These calculated values have been blurred a little, so none is exact.

System: a pair made of a substitutional carbon impurity at the oxygen site and a substitutional silicon impurity at the indium site in c-In₂O₃ (remark: C_O–Si_In(+5) has rearranged away from the named sites; C_O–Si_In(+5) may not be converged; C_O–Si_In(+4) has rearranged away from the named sites); functional: approximate PBE0; ε(5+/4+) − Ev: 2.2 eV.
With the approximate r2SCAN functional, the ε(+/0) − Ev for a pair made of a substitutional calcium impurity at the zirconium site and a substitutional strontium impurity at the zirconium site in monoclinic ZrO₂ (P2₁/c, monoclinic) (remark: the host may rearrange around Ca_Zr–Sr_Zr(+1); a lower state of Ca_Zr–Sr_Zr(+1) may be missing; the host may rearrange around Ca_Zr–Sr_Zr(0)) works out to -0.53 eV.
[approximate HSE06] The ε(−/3−) − Ev for Al on Mg's site next to B on Mg's site in MgO (Fm-3m) (remark: Al_Mg–B_Mg(-1) has rearranged away from the named sites; Al_Mg–B_Mg(-3) can rearrange into a lower defect; Al_Mg–B_Mg(-3) has rearranged away from the named sites; the host may rearrange around Al_Mg–B_Mg(-3); some electrons of Al_Mg–B_Mg(-3) may be the host's own; Al_Mg–B_Mg can rearrange into a lower defect) is about 6.77 eV.
The predicted ε(2+/+) − Ev for a pair made of a substitutional manganese impurity at the gallium site and the gallium vacancy in wurtzite GaN (P6₃mc, hexagonal), using approximate r2SCAN, is about 0.18 eV.
For reference, the approximate HSE06 ε(+/0) − Ev for N on C's site next to S on C's site in 4H-SiC (P63mc) is 3.4 eV.
With the approximate PBE0 functional, the ε(+/−) − Ev for a pair made of a substitutional phosphorus impurity at the silicon site and a substitutional sulfur impurity at the oxygen site in low quartz (SiO₂) works out to 6.04 eV.
[approximate PBE0] The ε(0/−) − Ev for a pair made of a substitutional boron impurity at the silicon site and the oxygen vacancy in sinoite (Si₂N₂O) is about 4.04 eV.
The ε(+/−) − Ev obtained with approximate r2SCAN for La on Al's site next to interstitial H in α-Al2O3 (R-3c) is about 5.1 eV.
